Ga₃Rh₄SnSr₂ [P-4m2, tetragonal] by ML-r²SCAN => maximum ρλ over the transport axes 35.1 ×10⁻¹⁶ Ω m²
CoNi₂Y₃ [Cmmm, orthorhombic] by ML-r²SCAN => maximum ρλ over the transport axes 16.4 ×10⁻¹⁶ Ω m²
Ba₂CaPd₃ [Fmm2, orthorhombic] by ML-r²SCAN => maximum ρλ over the transport axes 46.0 ×10⁻¹⁶ Ω m²
GaInScZr [P-3m1, trigonal] by ML-r²SCAN => maximum ρλ over the transport axes 28.5 ×10⁻¹⁶ Ω m²